Values estimated by a neural network for real and hypothetical materials.

Calculations on monoclinic BiPt$_{8}$V$_{2}$ in No. 12 with ML-DFT (r2SCAN) yield a lowest plasma frequency of 2.1 eV.
Calculations on tetragonal InCo$_{2}$Sr$_{5}$ in No. 140 with ML-DFT (r2SCAN) yield a lowest plasma frequency of 1.2 eV.
Calculations on SrMg9Zn3 in C2/m with ML-DFT (r2SCAN) yield a lowest plasma frequency of 4.4 eV.
With ML-DFT (r2SCAN), we obtain for Ag12ZnSn3 in Pmmm a lowest plasma frequency of 6.3 eV.
Calculations on monoclinic Ag$_{4}$Np$_{3}$Ba$_{5}$Se$_{3}$O$_{6}$ in No. 10 with ML-DFT (r2SCAN) yield a lowest plasma frequency of 0.1 eV.
Calculations on orthorhombic ThIn$_{5}$Rh$_{6}$ in No. 65 with ML-DFT (r2SCAN) yield a lowest plasma frequency of 3.0 eV.
Calculations on tetragonal Sn$_{4}$In$_{3}$ZnMg$_{4}$Ca$_{4}$ in No. 123 with ML-DFT (r2SCAN) yield a lowest plasma frequency of 4.0 eV.
Calculations on Ta6Mo5Ir in Immm with ML-DFT (r2SCAN) yield a lowest plasma frequency of 5.3 eV.
With ML-r2SCAN+rVV10, we obtain for hexagonal FeY$_{6}$Se$_{2}$ in No. 189 a lowest plasma frequency of 1.3 eV.
With ML-DFT (r2SCAN), we obtain for orthorhombic Au$_{3}$ZrSb$_{2}$ in No. 26 a lowest plasma frequency of 2.1 eV.
Calculations on rhombohedral MgSr$_{2}$SbO$_{6}$ in No. 148 with ML-DFT (r2SCAN) yield a lowest plasma frequency of 1.6 eV.
With ML-DFT (r2SCAN), we obtain for YV15Cr3Ga3Pd2 in P-4 a lowest plasma frequency of 1.3 eV.